Estimated by a model fitted to DFT

The first-neighbour pair formed by a single Sn atom replacing Si and C at a site normally held by Si in β-SiC was studied in ML-estimated HSE06, where its binding energy associated with C_Si(0) + Sn_Si(0) → C_Si–Sn_Si(0) equals 0.16 eV.